Machine-learning estimates, not calculations

Crystal; Functional; Remark; Ideal work of separation [J m-2]
tungsten carbide (10-10) [P-6m2] deposited on divanadium carbide (110) [Pbcn]; ML-estimated r²SCAN+rVV10; -; 5.4
niobium gallium carbide (0001) [P63/mmc] deposited on tin dioxide (100) [P42/mnm]; ML-estimated r²SCAN+rVV10; this method failed a lab check: work of separation; 4.3